| crystal | space group | method | Abbe coefficient |
|---|---|---|---|
| trigonal ordered Rb0.5Na0.5LiSO4 | P3m1 | ML-r2SCAN shifted to the HSE06 gap | 87 |
| triclinic Rb5Ba4Na6Pb5O20 | P-1 | ML-r2SCAN shifted to the HSE06 gap | 11.0 |